# Surrogate-model predictions for known or invented materials (not first-principles results)

Calculations on Fm-3m NaBr(100) on I-42d CuGaSe2(110) with ML-r2SCAN+rVV10 with HSE06 band edges yield a valence offset (film less substrate) of -2.22 eV.
Calculations on Br4Eu3F3I2 [Pmmn] with ML-HSE yield an estimated band gap of 0.00 eV.
Calculations on MgZnCu4P4N4 [P1] with ML-r2SCAN and HSE06 yield an electronic permittivity of 7.77.
Calculations on a cubic ScAs(100) contact on monoclinic Ca3WO6(010) with ML-r2SCAN+rVV10 with HSE06 band edges (remark: this method failed a lab check) yield an electron barrier of 0.61 eV.
With ML-r²SCAN, we obtain for the (101) surface plane of GeLaPt2Sn [P4/nmm] a surface energy of 1.12 J/m2.
With ML-r²SCAN, we obtain for the (010) surface plane of Al7CdOs4Si2 [Imm2] a work function of 4.45 eV.
Calculations on melt-quenched amorphous Sb0.43Se0.39Te0.13Ge0.05 with ML-r2SCAN with HSE06's shift (remark: a learned potential made the glass; this method failed a lab check) yield an estimated Tauc gap of 0.85 eV.
With ML-r2SCAN+rVV10 with HSE06 band edges, we obtain for CuZn(110)/rock salt-type BaO(001) an electron barrier of 1.61 eV.
Calculations on Cu(001)/M′-fergusonite-type YTaO4(010) with ML-r2SCAN+rVV10 with HSE06 band edges yield an electron barrier of 1.03 eV.
Calculations on Ga2TeSeS [Cc] with ML-HSE yield an electronic permittivity of 6.75.
With ML-r²SCAN, we obtain for Ba2O5Te [C2/c] (temperature: 300) a mean lattice thermal conductivity with one isotope of each element at 300 K by the Boltzmann equation in r2SCAN of 1.66 W/(m K).
Calculations on the (110) surface plane of As2CaCu [Pnma] with ML-r²SCAN yield a work function of 4.21 eV.
Calculations on Co2Cr15Hf2Mn12 [P6_3/m] with ML-r²SCAN yield a resistivity at 300 K of 91 μΩ cm.
Calculations on In0.25Al0.5625Ga0.1875As/InAs0.0625P0.4375Sb0.5 on InP(001) with ML-HSE06+SOC (remark: this method failed a lab check) yield an electron barrier from the first layer into the second of -0.31 eV.
With ML-r²SCAN, we obtain for AgGa3Sr [Cmcm] a formation energy of -0.40 eV/atom.
With ML-r2SCAN with HSE06 band edges, we obtain for substitutional N on the O site in BaMo3O10 [P2_1/c] (remark: further charges may be stable) a transition level above valence band (+1/0) of 1.71 eV.
Calculations on the (101) surface plane of Se5Y2Zn2 [P4_2/nmc] with ML-r²SCAN yield an adsorption energy of H by r2SCAN of 0.65 eV.
With ML-r²SCAN, we obtain for O10Si2SnSr2Th [P2_1] a static dielectric constant of 12.6.
Calculations on substitutional Al on the Zn site in AsPSiZn [I2_12_12_1] with ML-r2SCAN with HSE06 band edges (remark: further charges may be stable) yield a transition level above valence band (+1/0) of 1.76 eV.
Calculations on substitutional In on the Cd site in CdPSbSn [Cc] (in the growth that favours it most) with ML-r2SCAN+rVV10 with HSE06 band edges (remark: further charges may be stable) yield a formation energy with Fermi level in mid gap of 0.19 eV.
With ML-r2SCAN+rVV10, we obtain for the 1L PdSe2/CuZn(110) interface a unrelaxed work of separation of 1.86 J/m².
With ML-r2SCAN with HSE06 band edges, we obtain for substitutional Cl on the O site in Bi2O5Sr2 [P2_1/m] (remark: further charges may be stable) a transition level above valence band (0/-1) of 2.91 eV.
Calculations on the (100) surface plane of Au3Mn2 [C2/m] with ML-r²SCAN yield a surface energy of 1.27 J/m2.
Calculations on Cl6Pb2Ru [C2/m] with ML-HSE yield an estimated band gap of 2.64 eV.